Approximate values from a learned model for known or invented materials (not simulated directly).

At the ML-r²SCAN+rVV10 level, RbZr$_2$Sb$_3$ (space group P$\bar{3}$m1, No. 164) shows a modulus of elasticity of 63 GPa.

According to ML-r²SCAN, Hf$_2$LiGa$_3$ (space group Cm, No. 8) has a modulus of elasticity of 178 GPa.

According to ML-r²SCAN, Zr$_6$InGe (space group Amm2, No. 38) has a modulus of elasticity of 112 GPa.

According to ML-r²SCAN+U, Ba$_4$Sr$_2$Gd$_5$Co$_2$O$_{20}$ (space group P2/m, No. 10) has a modulus of elasticity of 157 GPa.